formula & space group & case & theory & remark & result \\
\hline
sulvanite-type copper vanadium selenide & - & interstitial H & ML-HSE06 & further charges may be stable & (0/1-) level relative to the valence band maximum 1.06 eV \\
interface of β-Al₀.₅In₀.₂₅Ga₁.₂₅O₃ with β-(Al₀.₃₇₅Ga₀.₆₂₅)₂O₃, (−201) orientation, at the in-plane lattice constant of β-Ga₂O₃ & - & - & an ML model of a dielectric-dependent hybrid + SOC & this method failed a lab check & Ec(β-Al₀.₇₅Ga₁.₂₅O₃) - Ec(β-Al₀.₅In₀.₂₅Ga₁.₂₅O₃) 0.30 eV \\
Rb₃AsS₃ & P2₁3, no. 198 & antisite As on the S sublattice & ML-r²SCAN with HSE06 band edges & further charges may be stable & (0/1-) level relative to the valence band maximum 1.92 eV \\
TaMnVAg₂Se₆ & P6₃mc, no. 186 & - & ML-r2SCAN & - & room-temperature resistivity 177 μΩ·cm \\